ML estimates for materials that may not exist (not calculations):

TmTaGe2O8 [P21/c, monoclinic], N atom occupying an O lattice site by ML-r2SCAN with HSE06 band edges (remark: further charges may be stable; 4f levels left out) → trap level Et − Ev (1+/0) 1.59 eV
amorphous Si0.47La0.42Al0.11O1.73 by ML-r2SCAN (remark: a learned potential made the glass) → energy of formation per atom -3.32 eV atom⁻¹
ScAl4P5 [Cmc21, orthorhombic] by ML-r2SCAN+rVV10 → formation enthalpy -0.80 eV atom⁻¹
amorphous Ta0.47Al0.42Si0.11O2.02 by ML-HSE06 (remark: a learned potential made the glass) → estimated band gap (tail states included) 4.87 eV
Rb2S3 (010) [Cmc21]/MoS2 (0001) [P63/mmc] by ML-r2SCAN+rVV10 with HSE06 band edges → valence-band offset (Rb2S3 minus MoS2) 0.48 eV
Hf2GeMn3 [C2/m, monoclinic] by ML-r2SCAN → estimated E_gap 0.00 eV
Rb6Ba12Al4In12Se39 [P63/mmc, hexagonal] by ML-r2SCAN+rVV10 (remark: without LO-TO splitting) → highest Γ-point phonon frequency 399 cm^-1
amorphous Y0.41Zr0.35Al0.24O1.68 by ML-r2SCAN (remark: a learned potential made the glass) → low-frequency dielectric constant 18.3
PbF2 (110) [Fm-3m]/Ca2TiO4 (001) [I4/mmm] by ML-r2SCAN+rVV10 with HSE06 band edges → valence-band offset (PbF2 minus Ca2TiO4) -1.06 eV
BiCdSbO6 [P312, trigonal] by ML-r2SCAN → compression modulus 121 GPa
Si0.375Ge0.53125Sn0.09375/Zn0.8125Cd0.0625Mg0.125Se heterojunction, (110) orientation, at the in-plane lattice constant of Ge by ML-HSE06 + SOC (remark: this method failed a lab check) → conduction-band offset (Zn0.8125Cd0.0625Mg0.125Se minus Si0.375Ge0.53125Sn0.09375) 0.08 eV
titanium(III) nitride [Fm-3m, cubic] by ML-r2SCAN, quasi-harmonic to first order → r2SCAN-calculated average linear thermal expansivity at T = 300 K 6.9 ppm/K